Surrogate-model predictions

When Ni(100)/BaSnF6(10-10) is calculated with estimated r2SCAN+rVV10 (remark: this method failed a lab check: work of separation), the work of separation is 0.5 J/m2. When I4/mmm TiGa3(101) on Pbcn Mo2C(101) is calculated with estimated r2SCAN+rVV10, the work of separation is 3.95 J/m2. We ran estimated r2SCAN+rVV10 on BaF2(111)/Al4C3(0001) and found that its work of separation is 0.64 J/m2. When Cu2GeS3(010)/Te(10-10) is calculated with estimated r2SCAN+rVV10, the work of separation is 0.32 J/m2. We ran estimated r2SCAN+rVV10 on P-6m2 TaN(10-10) on R-3m KLaTe2(01-12) (remark: this method failed a lab check: work of separation) and found that its work of separation is 0.4 J/m2. We ran estimated r2SCAN+rVV10 on Nb3S4(11-20)/Ag2BaGeS4(100) (remark: this method failed a lab check: work of separation) and found that its work of separation is 0.59 J/m2. When CrO2(100)/Y2BiO2(001) is calculated with estimated r2SCAN+rVV10, the work of separation is 3.43 J/m2. When B-terminated aluminium diboride-type ZrB2(0001) with a Mg(0001) overlayer is calculated with estimated r2SCAN+rVV10 (remark: this method has passed no lab check, and failed one on pairs that react), the work of separation is 4.01 J/m2.